Estimated by a model fitted to DFT

I4/mmm Pt2Si(101)/Cmc21 Cs2Se3(110) by ML-r²SCAN+rVV10 (remark: this method failed a lab check: work of separation) -> work of separation 0.9 J/m²
Fm-3m Rh(100)/P63/mcm Nb5N6(10-10) by ML-r²SCAN+rVV10 -> work of separation 4.8 J/m²
R-3 Pd20Te7(01-12)/Pm-3m LaMg(100) by ML-r²SCAN+rVV10 -> work of separation 3.4 J/m²
I-42d ZnSnAs2(110)/Ama2 Sr2SnS4(010) by ML-r²SCAN+rVV10 -> work of separation 0.6 J/m²
Pnma PtSi(101)/Pmmn RuB2(110) by ML-r²SCAN+rVV10 -> work of separation 2.9 J/m²
P63/mmc Ti(0001) on Pm-3m ScAl3(110) by ML-r²SCAN+rVV10 -> work of separation 3.3 J/m²
film of Au(111) on WO2(100) by ML-r²SCAN+rVV10 (remark: this method has passed no lab check, and failed one on pairs that react) -> work of separation 1.3 J/m²
C2/m CoGe(100) on Fm-3m Xe(111) by ML-r²SCAN+rVV10 (remark: this method failed a lab check: work of separation) -> work of separation 0.3 J/m²
P41212 TeO2(110) on Fm-3m ThO2(111) by ML-r²SCAN+rVV10 -> work of separation 0.6 J/m²
F-43m AlSb(110)/P63/mmc BaNiO3(10-10) by ML-r²SCAN+rVV10 -> work of separation 0.4 J/m²
Pm-3m NdCd(110)/R-3m BaGeF6(11-20) by ML-r²SCAN+rVV10 (remark: this method failed a lab check: work of separation) -> work of separation 0.8 J/m²
Pmmn RuB2(110)/I41/amd Sn(110) by ML-r²SCAN+rVV10 -> work of separation 2 J/m²
F-43m AlSb(110) on Fm-3m Mg2Si(110) by ML-r²SCAN+rVV10 -> work of separation 1.6 J/m²
Ca(001) on ZrO2(111) (baddeleyite structure) by ML-r²SCAN+rVV10 (remark: this method failed a lab check: a work of adhesion's change between two substrates) -> work of separation 1.1 J/m²
C2/m NbAs2(20-1)/P63/m Nb3Se4(10-10) by ML-r²SCAN+rVV10 -> work of separation 1.5 J/m²
film of Ir(111) on NiSi2(110) by ML-r²SCAN+rVV10 (remark: this method has passed no lab check, and failed one on pairs that react) -> work of separation 4.3 J/m²
film of Sn(100) on Ti2N(110) by ML-r²SCAN+rVV10 (remark: this method has passed no lab check, and failed one on pairs that react) -> work of separation 2.7 J/m²
film of Hf(0001) on W2C(111) by ML-r²SCAN+rVV10 (remark: this method has passed no lab check, and failed one on pairs that react) -> work of separation 4.5 J/m²
P63/mmc Ta2AlC(0001)/Pm-3m VTc(111) by ML-r²SCAN+rVV10 -> work of separation 5 J/m²
P63/mmc Nd(0001)/Fm-3m HfN(100) by ML-r²SCAN+rVV10 -> work of separation 1.9 J/m²
P6/mmm YCo5(10-10)/Pm-3m LuMg(110) by ML-r²SCAN+rVV10 -> work of separation 4.3 J/m²
P63/mmc Mg(10-10)/P4/mmm FePt(101) by ML-r²SCAN+rVV10 -> work of separation 2.7 J/m²
Pnma Pt2Ge3(001)/P-4m2 InGaP2(100) [zincblende (110)] by ML-r²SCAN+rVV10 (remark: this method failed a lab check: work of separation) -> work of separation 1.4 J/m²
F-43m InAs(100)/F-43m ZnTe(100) by ML-r²SCAN+rVV10 -> work of separation 2.2 J/m²
R-3m Bi(0001)/R-3m Sr2NBr(0001) by ML-r²SCAN+rVV10 (remark: this method failed a lab check: work of separation) -> work of separation 0.2 J/m²
Pm-3m BaMoO3(100)/Pnma YCuS2(100) by ML-r²SCAN+rVV10 (remark: this method failed a lab check: work of separation) -> work of separation 1.1 J/m²
P63/mmc TiSe(10-10)/Fm-3m NdTe(100) by ML-r²SCAN+rVV10 -> work of separation 0.9 J/m²
P21/m MoTe2(001)/I4/m Nb5Se4(100) by ML-r²SCAN+rVV10 -> work of separation 0.2 J/m²
Pm-3n V3Sb(100) on Fd-3m ZnAl2S4(100) by ML-r²SCAN+rVV10 (remark: this method failed a lab check: work of separation) -> work of separation 2.7 J/m²
P-6m2 NbN(10-12)/P4mm BaTiO3(100) by ML-r²SCAN+rVV10 (remark: this method failed a lab check: work of separation) -> work of separation 3 J/m²
P63/mmc AuSn(10-10) on P-6m2 MoP(10-11) by ML-r²SCAN+rVV10 -> work of separation 2.1 J/m²
P42/mmc PtS(110)/R-3m Sr2NBr(10-11) by ML-r²SCAN+rVV10 -> work of separation 1.3 J/m²